Machine-learning estimates, not calculations

Compound & Theory & Remark & Result \\
\hline
Pt (111) on top of brookite-structured TiO₂ (001) & surrogate r2SCAN+rVV10 & this method failed a lab check: a work of adhesion's change between two substrates & reversible work per unit area to separate the interface into two free surfaces 1.18 J m-2 \\
P21/c ZnAs2(100) on P-4m2 Ga2AsP(001) [zincblende (100)] & surrogate r2SCAN+rVV10 & - & work per unit area to separate the interface into two free surfaces 1.03 J m-2 \\
Fe2P-type Pd₂Si (0001)/tetragonal CoSn₂ (100) interface & surrogate r2SCAN+rVV10 & - & work per unit area to separate the interface into two free surfaces 2.27 J m-2 \\
cubic TiRu (110)/skutterudite CoSb₃ (110) interface & surrogate r2SCAN+rVV10 & this method failed a lab check: work of separation & work per unit area to separate the interface into two free surfaces 2.98 J m-2 \\
hexagonal FeSn (202̄1)/CuAu-I-type MnPt (101) interface & surrogate r2SCAN+rVV10 & - & work per unit area to separate the interface into two free surfaces 2.72 J m-2 \\
SiO₂ (100) (P4₁2₁2)/half-Heusler LiAlGe (110) interface & surrogate r2SCAN+rVV10 & - & work per unit area to separate the interface into two free surfaces 2.28 J m-2 \\
cubic HfN (100)/cubic ZnTe (110) interface & surrogate r2SCAN+rVV10 & this method failed a lab check: work of separation & work per unit area to separate the interface into two free surfaces 1.09 J m-2 \\
Fm-3m Cu(100) on I4/mcm Ta2Si(101) & surrogate r2SCAN+rVV10 & - & work per unit area to separate the interface into two free surfaces 3.91 J m-2 \\
tetragonal Sn (100)/hexagonal LiPd (101̄0) interface & surrogate r2SCAN+rVV10 & - & work per unit area to separate the interface into two free surfaces 2.54 J m-2 \\
rhombohedral KSmS₂ (0001)/orthorhombic SrCaSi (001) interface & surrogate r2SCAN+rVV10 & - & work per unit area to separate the interface into two free surfaces 0.61 J m-2 \\
cubic ScSe (100)/cubic TbNiSb (100) interface & surrogate r2SCAN+rVV10 & this method failed a lab check: work of separation & work per unit area to separate the interface into two free surfaces 1.35 J m-2 \\
Sr (111) on top of Na₂O (110) & surrogate r2SCAN+rVV10 & this method failed a lab check: a work of adhesion's change between two substrates & reversible work per unit area to separate the interface into two free surfaces 1.02 J m-2 \\
face-centered cubic Au (111)/trigonal Ta₂C (011̄1) interface & surrogate r2SCAN+rVV10 & - & work per unit area to separate the interface into two free surfaces 3.04 J m-2 \\
rhombohedral Sb (0001)/cubic TmMg (110) interface & surrogate r2SCAN+rVV10 & - & work per unit area to separate the interface into two free surfaces 1.53 J m-2 \\
Sr (111) on top of InTaO₄ (1̄11) & surrogate r2SCAN+rVV10 & this method failed a lab check: a work of adhesion's change between two substrates & reversible work per unit area to separate the interface into two free surfaces 2.58 J m-2 \\
tetragonal BaNb₄O₆ (100)/cubic ThN (100) interface & surrogate r2SCAN+rVV10 & - & work per unit area to separate the interface into two free surfaces 2.28 J m-2 \\
hexagonal AlB₂ (0001)/hexagonal ZrNi₃ (101̄1) interface & surrogate r2SCAN+rVV10 & - & work per unit area to separate the interface into two free surfaces 5.1 J m-2 \\
CsCl-type ErMg (110)/cubic Rb₂S (110) interface & surrogate r2SCAN+rVV10 & this method failed a lab check: work of separation & work per unit area to separate the interface into two free surfaces 0.88 J m-2 \\
tetragonal NbTe₄ (100)/tetragonal CrO₂ (110) interface & surrogate r2SCAN+rVV10 & - & work per unit area to separate the interface into two free surfaces 0.78 J m-2 \\
hexagonal NbN (101̄0)/trigonal Sb₂Te (0001) interface & surrogate r2SCAN+rVV10 & - & work per unit area to separate the interface into two free surfaces 0.46 J m-2 \\
monoclinic Sr₂Ru₃O₁₀ (101̄)/cubic perovskite KMgH₃ (100) interface & surrogate r2SCAN+rVV10 & this method failed a lab check: work of separation & work per unit area to separate the interface into two free surfaces 1.44 J m-2 \\
Ni(111) on B-ended TiB2(0001) (aluminium diboride structure) & surrogate r2SCAN+rVV10 & this method has passed no lab check, and failed one on pairs that react & reversible work per unit area to separate the interface into two free surfaces 5.3 J m-2 \\
Cd (0001) on top of ε-TaN-structured TaN (101̄1) & surrogate r2SCAN+rVV10 & this method has passed no lab check, and failed one on pairs that react & reversible work per unit area to separate the interface into two free surfaces 1.6 J m-2 \\
I4/mmm Pt2Si(100) on Pmmn Cu3Al(100) & surrogate r2SCAN+rVV10 & - & work per unit area to separate the interface into two free surfaces 3.05 J m-2 \\
cubic CsPbF₃ (110)/cubic AlAs (110) interface & surrogate r2SCAN+rVV10 & - & work per unit area to separate the interface into two free surfaces 1 J m-2 \\
hexagonal MoP (101̄0)/cubic GeTe (100) interface & surrogate r2SCAN+rVV10 & this method failed a lab check: work of separation & work per unit area to separate the interface into two free surfaces 1.09 J m-2 \\
Fm-3m PrH2(110) on Pa-3 PdSb2(100) & surrogate r2SCAN+rVV10 & - & work per unit area to separate the interface into two free surfaces 1.48 J m-2 \\
I41md TaP(101) on P-3m1 SnSe2(0001) & surrogate r2SCAN+rVV10 & this method failed a lab check: work of separation & work per unit area to separate the interface into two free surfaces 1.86 J m-2 \\
tetragonal Hf₂Si (101)/orthorhombic SrH₂ (011) interface & surrogate r2SCAN+rVV10 & this method failed a lab check: work of separation & work per unit area to separate the interface into two free surfaces 1.69 J m-2 \\
cubic GaAs (111)A/cubic Na₂Se (111) interface & surrogate r2SCAN+rVV10 & - & work per unit area to separate the interface into two free surfaces 0.51 J m-2 \\
H-phase Ti₂AlN (101̄0)/cubic KBr (100) interface & surrogate r2SCAN+rVV10 & this method failed a lab check: work of separation & work per unit area to separate the interface into two free surfaces 0.3 J m-2 \\
B2 YbIn (110)/cubic NbRuSb (110) interface & surrogate r2SCAN+rVV10 & this method failed a lab check: work of separation & work per unit area to separate the interface into two free surfaces 2.3 J m-2 \\